Estimated by a model fitted to DFT

Formula	Space group	Case	Theory	Result
hexagonal La2O3	P-3m1	arsenic on the lanthanum site next to a carbon atom occupying a lanthanum site	surrogate HSE06	binding energy of the +5 complex 0.53 eV
alpha-Al2O3	-	complex of a Ga_Al substitution and a Mn interstitial	ML-estimated HSE06	binding energy of the pair in charge state +1 0.17 eV
monoclinic HfO2	P21/c	C on Hf's site next to interstitial Ni	estimated HSE06	binding energy when E_F lies at the conduction band's bottom 2.39 eV
tetragonal rutile SnO2	-	F_O-I_O complex	ML-HSE06	binding energy (positive if they attract) (F_O(+1) + I_O(+1) → F_O–I_O(+2)) -0.07 eV